crystal; symmetry; method; estimated bandgap [eV]
NbHfYO6; P2/c, monoclinic; ML-GW (G₀W₀@r2SCAN); 5.70
Cs2Tl2V2O7; I-4; ML-hybrid DFT (HSE06); 4.28
InHg7EuP15; Cm, monoclinic; ML-hybrid DFT (HSE06); 0.00
Zr3Ca6Sr3Rb6Te12S5; P-1, triclinic; ML-hybrid DFT (HSE06); 0.90
TiMn2Zn3Se6; C2/m, monoclinic; ML-hybrid DFT (HSE06); 0.60
Zn2C3; C2/m, monoclinic; ML-DD-RSH-CAM; 1.74
LaYScAl3SnAs2; R-3m; ML-hybrid DFT (HSE06); 0.00
AcLaO3; Pnma; ML-hybrid DFT (HSE06); 5.56
NpB8H8N3O9; P21/c; ML-hybrid DFT (HSE06); 3.55
TaYTe3; Pnma, orthorhombic; ML-hybrid DFT (HSE06); 0.00
SnNa2Si3O9; Fm-3m, cubic; ML-hybrid DFT (HSE06); 5.62
VAg3S4; I-42m, tetragonal; ML-DD-RSH-CAM; 1.66